Estimates, from a fitted model

For each compound: ML-estimated resistivity [μΩ cm]; ML-estimated fusion temperature [K]; ML-estimated thermal conductivity [W/m·K]; ML-estimated CTE [10⁻⁶/K]
Bi₀.₈₁Sb₀.₁₉, 102 587 7.5 12.7
AgLaB₂ (Cmcm), 52 1641 19 9.2
AsNi₂, 66 1278 14 14.6
Pt₉Bi₇Zr₅, 127 1438 4.3 10.2
PdFe₅, 13.9 1597 58 11.5
tantalum monosulfide (TaS) (Pnma), 66 2193 19 9.2
SbBi, 84 687 11 12.2
nickel mononitride (NiN), 42.0 1356 42 9.8
Zr₀.₈₅Pb₀.₁₅, 100 1802 9 8.8
BiNi₂Ho, 64 1539 13 14.2
Mo₀.₉₈Nb₀.₀₂, 5.9 2807 140 5.3
Mn0.97Zr0.03, 139 1544 5.4 19.3
V₈N₇O (Fm3̄m), 131 2415 16 8.7
CuCo₂Se₄, 272 1118 3.8 11.8
InPd₂Sm₂, 59 1472 14 14.2
AlNb₂N, 58 2195 24 8.4